Machine-learning estimates for known or invented materials (not simulated directly):

compound & theory & remark & Young's modulus E [GPa] \\
\hline
non-crystalline Ta$_{55}$Si$_{38}$H$_{7}$ (2.672 g/cm3) & ML-r²SCAN+rVV10 & a learned potential made the glass & 233 \\